Source of all values: a machine-learned model estimating the named method's output, not calculations or measurements. Some random noise has been added.

With exchange and correlation described by estimated HSE06, the binding energy for neutral defects (> 0 is attractive) for a Br–H defect pair (Br_Si–H_Si) in Si-I is 3.50 eV.
If estimated HSE06 is used for a molybdenum–titanium defect pair (Mo<sub>i</sub>–Ti<sub>i</sub>) in Ge (germanium), the resulting binding energy (positive if they attract) (between neutral defects) is about 1.5 eV.
As for a complex of Ta at an interstitial site and C at the Si position (Ta_i–C_Si) in zincblende SiGe (chemically ordered alloy), the binding energy of the complex (neutral defects, energy released on pairing) with estimated HSE06 comes out at 0.65 eV.
For the E_bind (neutral defects, positive = bound) for the complex formed by vanadium at a substitutional site and a monovacancy in silicon, the estimated HSE06 value is 3.01 eV.
The estimated HSE06 interstitial binding energy (relative to the existing neutral cluster and a distant neutral interstitial, positive if bound) for a single Cr interstitial added to a monovacancy with two B substituted in its first shell in α-germanium is 4.0 eV.
Using estimated HSE06, we find that the binding energy of the complex (positive = bound) for neutral defects for the complex formed by substitutional Fe and substitutional In in α-germanium is 0.0 eV.
The estimated HSE06 number for the stepwise interstitial binding energy of the complex formed when the Li interstitial joins a vacancy whose nearest neighbours include three S in diamond-cubic Ge (Fd-3m) (remark: all defects neutral) is 2.2 eV.
If you need the binding energy (positive if they attract) (between neutral defects) for a Ru–Pt defect pair (Ruᵢ–Pt_Si) in diamond cubic Si (Fd3̄m, no. 227), estimated HSE06 gives about 2.1 eV.
Estimated HSE06 | the vacancy-dopant cluster S2V in diamond cubic Si (Fd-3m, No. 227) after capturing an extra S atom between lattice sites | interstitial detachment energy (cost of moving the added interstitial far from the cluster, all species neutral) | about 4.2 eV
For the tin–niobium complex (Sn_Ge–Nb_Si) in zinc blende SiGe (F-43m, no. 216, an ordered alloy), the estimated HSE06 binding energy (positive if they attract) (between neutral defects) is 0.1 eV.
The estimated HSE06 number for the pairing energy (neutral defects, isolated defects minus complex) of N on the Ge site adjacent to Li on the Ge site in zinc-blende SiGe (F-43m, chemically ordered alloy) is 1.7 eV.
The estimated HSE06 value of the binding energy (positive if they attract) (between neutral defects) for the (Au_Ge–Hf_i) defect complex in zincblende Si0.5Ge0.5 (an ordered alloy) is 2.1 eV.
Our estimated HSE06 estimate of the binding energy (positive if they attract) (between neutral defects) for a pair made of an O interstitial and a B interstitial in zinc blende Si₀.₅Ge₀.₅ (F-43m, an ordered alloy) is about 1.35 eV.
For the B2Se2V cluster in diamond-cubic Ge (Fd3̄m), estimated HSE06 gives the total complex binding energy (summed formation energies of the neutral constituents minus that of the neutral cluster) as 4.76 eV.
Property: complex binding energy (isolated defects minus complex) for neutral pair from neutral constituents; system: Ge-site Zr paired with Si-site Na in zinc-blende SiGe (ordered alloy); estimated HSE06 value: about 2.6 eV.
